Q: What does ML-DFT (r2SCAN) give for the (0001) surface of Sr4MgIn2 (R-3m)?
A: The surface formation energy is 0.44 J m-2.

Task: estimate the ML-r2SCAN+rVV10 with HSE06 band edges result for a N antisite on the Sb site (NSb) in Ba3SbN (Pm-3m, #221) (in the growth limit that most favours this defect) (remark: further charges may be stable).
Answer: formation energy with the Fermi level at midgap 1.94 eV